Learned estimates of DFT results for possibly hypothetical materials

amorphous Al89N11 oxide was studied in ML-r2SCAN+rVV10 (remark: a learned potential made the glass), where its E_form equals -3.08 eV per atom.
Within ML-r2SCAN+rVV10, amorphous Zn54Si33Ge13 oxide (remark: a learned potential made the glass) is found to have an E_form of -2.16 eV per atom.
a-Se0.45Si0.2Ge0.2S0.15 was studied in ML-r2SCAN+rVV10 (remark: a learned potential made the glass), where its E_form equals -0.30 eV per atom.
Within ML-r²SCAN, Fe0.71B0.15Co0.14 amorphous alloy (remark: a learned potential made the glass) is found to have an E_form of 0.04 eV per atom.
Within ML-r²SCAN, a-Zr0.49B0.4Cr0.11 (remark: a learned potential made the glass) is found to have an E_form of -0.25 eV per atom.
a-Mg0.63H0.21N0.16 (mass density 2.078 g cm⁻³) was studied in ML-r2SCAN+rVV10 (remark: a learned potential made the glass), where its E_form equals -0.35 eV per atom.
a-C0.57Ag0.43 (mass density 2.297 g cm⁻³) was studied in ML-r2SCAN+rVV10 (remark: a learned potential made the glass), where its E_form equals 0.40 eV per atom.
Fe0.69Co0.16B0.15 amorphous alloy was studied in ML-r²SCAN (remark: a learned potential made the glass), where its E_form equals 0.04 eV per atom.
Within ML-r2SCAN+rVV10, a-Nb0.48Ti0.37Ta0.15O2.31 (remark: a learned potential made the glass) is found to have an E_form of -3.03 eV per atom.
amorphous Zr49Co35Cu16 was studied in ML-r²SCAN (remark: a learned potential made the glass), where its E_form equals -0.07 eV per atom.
Within ML-r2SCAN+rVV10, a-C0.65Ni0.25N0.1 (mass density 2.727 g cm⁻³) (remark: a learned potential made the glass) is found to have an E_form of 0.36 eV per atom.
amorphous silicon barium boron oxynitride (Si0.59Ba0.33B0.08O0.902N0.486) was studied in ML-r2SCAN+rVV10 (remark: a learned potential made the glass), where its E_form equals -2.40 eV per atom.
non-crystalline Al0.85Si0.09Ba0.06O1.01N0.34 was studied in ML-r2SCAN+rVV10 (remark: a learned potential made the glass), where its E_form equals -2.69 eV per atom.
Within ML-r2SCAN+rVV10, non-crystalline Lu0.83Al0.14B0.03O0.67N0.55 (remark: a learned potential made the glass) is found to have an E_form of -2.64 eV per atom.
Within ML-r2SCAN+rVV10, amorphous Hf52Al44B4 oxide (remark: a learned potential made the glass) is found to have an E_form of -3.48 eV per atom.
amorphous hafnium zirconium oxynitride (Hf0.73Zr0.27O0.8N0.8) was studied in ML-r2SCAN+rVV10 (remark: a learned potential made the glass), where its E_form equals -2.68 eV per atom.
amorphous Ti47Nb26Si15Hf12 oxide was studied in ML-r2SCAN+rVV10 (remark: a learned potential made the glass), where its E_form equals -3.16 eV per atom.
Within ML-r2SCAN+rVV10, non-crystalline Zr0.73Al0.27O1.01N0.57 (remark: a learned potential made the glass) is found to have an E_form of -2.79 eV per atom.
Within ML-r2SCAN+rVV10, amorphous P31Zr5Hf64 (remark: a learned potential made the glass) is found to have an E_form of -0.79 eV per atom.
a-Al0.71La0.29Ox was studied in ML-r2SCAN+rVV10 (remark: a learned potential made the glass), where its E_form equals -3.41 eV per atom.
amorphous Ge43Te35S22 was studied in ML-r2SCAN+rVV10 (remark: a learned potential made the glass), where its E_form equals -0.04 eV per atom.
Fe0.53Hf0.29P0.18 amorphous alloy was studied in ML-r²SCAN (remark: a learned potential made the glass), where its E_form equals -0.33 eV per atom.
Within ML-r2SCAN+rVV10, a-Si0.64P0.18Mg0.12Zn0.06O1.91 (remark: a learned potential made the glass) is found to have an E_form of -2.79 eV per atom.
Within ML-r2SCAN+rVV10, amorphous aluminum silicon oxynitride (Al0.77Si0.23O0.807N0.538) (remark: a learned potential made the glass) is found to have an E_form of -2.35 eV per atom.